Properties predicted by machine learning for real and hypothetical materials (not simulated directly)

Calculations on the junction between InxAl1−xAs (x = 0.5625) and InxAl1−xAs (x = 0.1875) on a (110) AlAs0.55Sb0.45 substrate with ML-HSE06+SOC (remark: this method failed a lab check) yield a barrier height for electrons going from the first layer to the second layer of 0.36 eV.
Calculations on the junction between InxGa1−xAs (x = 0.375) and In0.875Al0.125As0.1875P0.8125 on a (001) InP substrate with ML-HSE06+SOC (remark: this method failed a lab check) yield a barrier height for electrons going from the first layer to the second layer of 0.37 eV.